Surrogate-model predictions

[ML-predicted r²SCAN+rVV10] Mo (110) deposited on YB4 (001): W_sep = 3.64 J m-2
[ML-predicted r²SCAN+rVV10] ThNi2 (0001) deposited on Y2SiO5 (10-1) (remark: this method failed a lab check: work of separation): W_sep = 1.14 J m-2
[ML-predicted r²SCAN+rVV10] TiAl (101) deposited on CuAu3 (110): W_sep = 3.24 J m-2
[ML-predicted r²SCAN+rVV10] Mg(0001) on LaInO3(100) (orthorhombic perovskite structure) (remark: this method failed a lab check: a work of adhesion's change between two substrates): W_sep = 1.85 J m-2
[ML-predicted r²SCAN+rVV10] P63/mmc Hf2S(0001) on Pnma TiB(210): W_sep = 3.79 J m-2
[ML-predicted r²SCAN+rVV10] interface between Zn (0001) and orthorhombic perovskite-structured SrSnO3 (001) (remark: this method failed a lab check: a work of adhesion's change between two substrates): W_sep = 1.21 J m-2
[ML-predicted r²SCAN+rVV10] TiSb2 (101) deposited on MnPd (110): W_sep = 2.46 J m-2
[ML-predicted r²SCAN+rVV10] Fm-3m YSe(100) on P-3m1 Ti2O(01-11): W_sep = 1.36 J m-2
[ML-predicted r²SCAN+rVV10] P4/mmm CuAu(101) on I4/mmm La2BiO2(101): W_sep = 1.45 J m-2
[ML-predicted r²SCAN+rVV10] AgGaSe2 (101) deposited on InN (11-20): W_sep = 1 J m-2
[ML-predicted r²SCAN+rVV10] Ta5B6 (010) deposited on Ba3Nb2O8 (0001) (remark: this method failed a lab check: work of separation): W_sep = 0.47 J m-2
[ML-predicted r²SCAN+rVV10] P6/mmm LaCu2(0001) on C2/m NbTe2(20-1): W_sep = 1.67 J m-2
[ML-predicted r²SCAN+rVV10] Pd2Ge (11-21) deposited on AlSb (110) (remark: this method failed a lab check: work of separation): W_sep = 1.4 J m-2
[ML-predicted r²SCAN+rVV10] interface between Cu (001) and CrB-structured VB (101) (remark: this method has passed no lab check, and failed one on pairs that react): W_sep = 3.45 J m-2
[ML-predicted r²SCAN+rVV10] P6/mmm FeSn(20-21) on Pm-3m LuMg(110): W_sep = 2.28 J m-2
[ML-predicted r²SCAN+rVV10] PrCd (100) deposited on Ir (110): W_sep = 4.8 J m-2
[ML-predicted r²SCAN+rVV10] I4/mmm TiAl3(001) on P4/nmm LiOH(001) (remark: this method failed a lab check: work of separation): W_sep = 0.54 J m-2
[ML-predicted r²SCAN+rVV10] RuO2 (100) deposited on BaAg2 (112): W_sep = 2.37 J m-2
[ML-predicted r²SCAN+rVV10] P-1 HfZrO4(001) [baddeleyite (001)] on Pnma SrCO3(101): W_sep = 1.02 J m-2
[ML-predicted r²SCAN+rVV10] HoRh (100) deposited on NaH (100) (remark: this method failed a lab check: work of separation): W_sep = 1.93 J m-2
[ML-predicted r²SCAN+rVV10] P-62m Pt2Ge(10-11) on P21/m Nb2Se3(10-1): W_sep = 1.21 J m-2
[ML-predicted r²SCAN+rVV10] MnAs (10-10) deposited on NbAs (001): W_sep = 2.83 J m-2
[ML-predicted r²SCAN+rVV10] interface between Sr (111) and FeB-structured ZrSi (111) (remark: this method has passed no lab check, and failed one on pairs that react): W_sep = 1.56 J m-2
[ML-predicted r²SCAN+rVV10] VNi3 (112) deposited on SiO2 (101) [P4_12_12] (remark: this method failed a lab check: work of separation): W_sep = 2.72 J m-2
[ML-predicted r²SCAN+rVV10] P63/mmc GaS(0001) on R-3c FeBO3(0001): W_sep = 0.33 J m-2
[ML-predicted r²SCAN+rVV10] Al (110) deposited on Pt2B (10-10): W_sep = 3.11 J m-2
[ML-predicted r²SCAN+rVV10] SrZnO2 (101) deposited on Ga2Se3 (010): W_sep = 0.87 J m-2
[ML-predicted r²SCAN+rVV10] tetragonal YSi2 (103) deposited on K2PtS2 (011) (remark: this method failed a lab check: work of separation): W_sep = 0.4 J m-2
[ML-predicted r²SCAN+rVV10] TaRu (101) deposited on CdZnTe2 (001) [zincblende (100)] (remark: this method failed a lab check: work of separation): W_sep = 1.62 J m-2
[ML-predicted r²SCAN+rVV10] Cmcm TaB(111) on I4/mmm WSi2(101): W_sep = 3.78 J m-2
[ML-predicted r²SCAN+rVV10] FeGa3 (111) deposited on Sb2Te3 (0001): W_sep = 0.86 J m-2
[ML-predicted r²SCAN+rVV10] δ-NbN (100) deposited on LaMg2 (100): W_sep = 2.04 J m-2